Cd/AlGaN2(10-10) metal-semiconductor junction / ML-r²SCAN with HSE06 band edges (remark: this method failed a lab check) / ΦBn 2.0 eV
I4/mmm NbGa3(001) on R-3m CaCN2(01-12) / ML-r²SCAN+rVV10 with HSE06 band edges (remark: this method failed a lab check) / ΦBn 2.2 eV
Be1 Li1 N1 (space group I41/acd, tetragonal) / ML-r2SCAN meta-GGA / estimated band gap 3.2 eV
Ba2H3F (space group Pmc21) / ML-r2SCAN meta-GGA / effective mass of a hole (m*h) 1.9 mₑ